Values estimated by a neural network for known or invented materials (not calculations)

ML-optB86b-vdW run on Ba2Ir (P-3m1) finished: estimated band gap = 0.00 eV
ML-r²SCAN+U run on LaSbO3 (R3m) finished: estimated band gap = 3.84 eV